Surrogate-model predictions

At the estimated HSE06 level, the nearest-neighbour configuration of substitutional O on the C site and In occupying one C site in 4H-SiC (remark: shallow levels aren't counted) shows a distance of the +1/-1 level below the conduction band of 0.72 eV.
According to surrogate HSE06, the Mn_Zn-Sn_Zn complex in B4 ZnO (remark: shallow levels aren't counted) has a +3/+2 transition level relative to the CBM (downward) of 2.47 eV.
According to ML-predicted HSE06, a complex of Ag substituting for Ga and an Al atom occupying a Ga site in zinc-blende GaP (remark: shallow levels aren't counted) has a 0/-1 transition level relative to the CBM (downward) of 1.95 eV.
At the ML-estimated HSE06 level, the 1NN complex of Sb occupying one Ge site with a single Mn interstitial in diamond-cubic Ge (remark: shallow levels aren't counted) shows a CBM-referenced depth of ε(+2/+1) of 0.39 eV.
At the ML-predicted HSE06 level, Re occupying one Al site with substitutional N on the As site as its nearest neighbour in zinc-blende AlAs (remark: shallow levels aren't counted) shows a transition level below conduction band (+1/0) of 1.24 eV.
According to surrogate HSE06, the Si_Ga-Te_As pair in zinc-blende GaAs (remark: shallow levels aren't counted) has an energy of the +2/0 transition below the conduction band bottom of 0.13 eV.
At the ML-HSE06 level, As substituting for Si next to a Mn atom at an interstitial site in diamond cubic Si (remark: shallow levels aren't counted) shows a +2/+1 level below the conduction band minimum of 0.56 eV.
At the estimated HSE06 level, the Y_Hf-Na_i complex in monoclinic HfO2 (P21/c) (remark: shallow levels aren't counted) shows a depth of the 0/-1 level below the CBM of 0.04 eV.
According to ML-predicted HSE06, a nearest-neighbor pair of an O atom at an interstitial site and Cd replacing a B atom in bulk hexagonal BN (remark: shallow levels aren't counted) has a transition level below conduction band (+1/0) of 5.01 eV.
According to ML-predicted HSE06, O on the P sublattice adjacent to one Cr atom in an interstitial position in zinc-blende InP (F-43m) (remark: shallow levels aren't counted) has a charge transition level (+1/0) below the conduction band minimum of 0.28 eV.
According to ML-estimated HSE06, Zr substituting for Mo next to In on the Mo sublattice in bulk 2H-MoS2 (remark: shallow levels aren't counted) has a distance of the -2/-3 level below the conduction band of 0.87 eV.
At the surrogate HSE06 level, the Ni interstitial next to the S_C substitutional defect in diamond (remark: shallow levels aren't counted) shows a depth of the +1/0 level below the CBM of 2.45 eV.
At the ML-HSE06 level, Cl on O's site next to interstitial Ni in hexagonal La2O3 (remark: shallow levels aren't counted) shows a +3/+2 thermodynamic level below the CBM of 3.15 eV.
At the surrogate HSE06 level, carbon in place of one aluminum atom paired with selenium in place of one oxygen atom in α-Al2O3 (remark: shallow levels aren't counted) shows a transition level below conduction band (+1/0) of 3.34 eV.
According to estimated HSE06, the Si_In substitutional defect as a nearest neighbour of one Fe atom in an interstitial position in bixbyite In2O3 (remark: shallow levels aren't counted) has a +3/+2 transition level relative to the CBM (downward) of 0.83 eV.
At the ML-HSE06 level, indium at a scandium site next to substitutional titanium on the scandium sublattice in cubic Sc2O3 (remark: shallow levels aren't counted) shows a CBM-referenced depth of ε(-2/-3) of 0.1 eV.
According to surrogate HSE06, As on O's site next to Fe on Ga's site in InGaZnO4 (P2/m) (an ordered alloy) (remark: shallow levels aren't counted) has an energy of the 0/-1 transition below the conduction band bottom of 0.51 eV.
At the ML-HSE06 level, substitutional As on the Cd site paired with the Zr_Cd substitutional defect at nearest-neighbour distance in zinc-blende CdTe (remark: shallow levels aren't counted) shows a CBM-referenced depth of ε(+3/+1) of 0.91 eV.
According to ML-estimated HSE06, the 1NN complex of a vacancy left by a missing Zr atom with Mn at an interstitial site in monoclinic ZrO2 (P21/c) (remark: shallow levels aren't counted) has an energy of the -1/-2 transition below the conduction band bottom of 2.2 eV.
According to ML-predicted HSE06, one W atom in place of a host Al atom next to a single O vacancy in rhombohedral LaAlO3 (remark: shallow levels aren't counted) has a charge transition level (0/-1) below the conduction band minimum of 0.48 eV.
According to ML-HSE06, Zn on Be's site next to interstitial F in wurtzite BeO (P63mc) (remark: shallow levels aren't counted) has a depth of the -1/-3 level below the CBM of 0.81 eV.
At the estimated HSE06 level, a nearest-neighbor pair of a Cu atom at an interstitial site and F in place of one N atom in wurtzite GaN (remark: shallow levels aren't counted) shows a charge transition level (+3/+1) below the conduction band minimum of 1.57 eV.
According to ML-HSE06, a nearest-neighbor pair of a Sn atom occupying a Si site and a Re_Si substitution in α-quartz SiO2 (P3221) (remark: shallow levels aren't counted) has a depth of the -1/-2 level below the CBM of 0.63 eV.
According to estimated HSE06, a F atom occupying a S site next to a S atom at an interstitial site in 2H-WS2 (P63/mmc) (remark: shallow levels aren't counted) has a E_C − ε(0/-1) of 0.59 eV.
According to ML-HSE06, Te on N's site next to interstitial K in wurtzite AlN (remark: shallow levels aren't counted) has a charge transition level (+3/+2) below the conduction band minimum of 5.45 eV.
According to surrogate HSE06, the As_O substitutional defect and a single Sb atom replacing Sn on neighbouring sites in tetragonal rutile SnO2 (remark: shallow levels aren't counted) has a +2/+1 level below the conduction band minimum of 1.51 eV.
According to ML-predicted HSE06, the C_Hf-W_Zr complex in Hf0.5Zr0.5O2 in hafnia's polar orthorhombic form, with Hf and Zr in alternate (001) planes (remark: shallow levels aren't counted) has a transition level below conduction band (+4/+3) of 5.16 eV.